Estimates only: a machine-learned model predicted what each named method would give, and no value below is a calculation or measurement. Some random noise has been added.

If ML-DFT-r2SCAN is used for one F atom in an interstitial position at the junction of a-Al₂Hf₂O₇ and Si(001) (remark: an idealized interface; a learned potential made the glass), the resulting best-site segregation energy is about -1.9 eV.
Going by ML-DFT-r2SCAN, the segregation energy (minimum dopant energy over interface sites minus its energy within the semiconductor) for the S interstitial placed at the Rh₂Si (Co2Si type)-on-Si(111) interface (remark: an idealized interface) should be about -1.12 eV.
Based on ML-DFT-r2SCAN, the dopant segregation energy (positive if the dopant prefers the semiconductor interior to every interface site) for Sn substituting for Si where a-HfSiO₄ meets Si(001) (remark: an idealized interface; a learned potential made the glass) is estimated at -0.27 eV.
Checked the ML-r²SCAN+rVV10 relaxed adhesion energy (work per area to split the interface, minimized over which surface keeps the impurity) for WSi-terminated W₅Si₃(110) coated with NiAl(110), with 14.2 atoms/nm² of F at the boundary (remark: this method has passed no lab check, and failed one on pairs that react) and got 1.0 J m-2.
With the ML-DFT-r2SCAN functional, the interface segregation energy (referenced to the dopant inside the semiconductor, negative if the best interface site attracts it) for Bi on a host lattice site at the interface of HfGe₂ (C49) on Ge(001) (remark: an idealized interface) works out to about -1.2 eV.
Applied to one C atom in place of a host Si atom at the Si(110) face beneath a layer of VSi₂ (remark: an idealized interface), ML-DFT-r2SCAN gives the segregation energy (minimum dopant energy over interface sites minus its energy within the semiconductor) as about -1.5 eV.
The value we adopt for the ML-DFT-r2SCAN relaxed work of separation of Al(111) on MoSi₂(001) with Mg at 0.42 monolayer coverage between them (remark: not checked against measurements) is about 1.2 J m-2.
Going by ML-DFT-HSE06, the association energy for neutral pair from neutral constituents (isolated defects minus complex) for the carbon–sulfur complex (CO–SO) in o-HfO2 (Pca2_1) should be about 1.2 eV.
When the defect in diamond-cubic germanium (Fd3̄m) made by adding the Zr_i defect to a single Al4V defect (remark: all defects neutral) is treated with ML-DFT-HSE06, the stepwise interstitial binding energy is 1.97 eV.
In the ML-DFT-r2SCAN description of a film of Cr(110) on Ta₂O₅(111) with B impurities at 2.0e14 cm⁻² at the interface (remark: not checked against measurements), the relaxed separation energy per unit area is 1.34 J m-2.
Q: What is the ML-DFT-HSE06 interstitial binding energy (relative to the existing neutral cluster and a distant neutral interstitial, positive if bound) for the H_i defect attached to a single Mg2V defect in diamond cubic Si? A: 2.0 eV.
Within the ML-DFT-HSE06 approximation, the binding energy E_b (neutral pair from neutral constituents, positive = bound) for the complex formed by a substitutional hafnium dopant and a substitutional manganese dopant (Hf_{Ge}–Mn_{Ge}) in α-germanium takes the value 1.06 eV.
The pairing energy for neutral pair from neutral constituents (> 0 is attractive) for C on Ge's site next to interstitial F in zinc-blende SiGe (F-43m, an ordered alloy), according to ML-DFT-HSE06, is about 0.7 eV.
Density functional theory with ML-r²SCAN+rVV10 puts the film-substrate work of separation (including relaxation, with the impurity remaining on the surface where it is more stable) for an overlayer of Ag(111) on W₂C(101) with 9.4 atoms of Ti per square nanometre at the buried interface (remark: this method has passed no lab check, and failed one on pairs that react) at 2.98 J m-2.
For interstitial C next to interstitial Hf in 3C-SiC (F-43m), ML-DFT-HSE06 gives the binding energy (positive if they attract) (between neutral defects) as 1.80 eV.
The complex binding energy for neutral defects (energy released on pairing) obtained with ML-DFT-HSE06 for a defect pair of the Sc interstitial and the Na interstitial (Sc_i–Na_i) in Si (elemental silicon) is 1.2 eV.
As for Co(0001) on PdCoO₂(01-12) with H impurities at 1.3e15 cm⁻² between them (remark: this method has passed no lab check, and failed one on pairs that react), the work of adhesion (energy per area to part the interface into relaxed surfaces, leaving the impurity where the energy is lower) with ML-r²SCAN+rVV10 comes out at 1.5 J m-2.
At the ML-DFT-HSE06 level, the binding energy (neutral pair from neutral constituents, positive means attraction) for H on N's site next to interstitial Ti in h-BN (P63/mmc) is 3.6 eV.
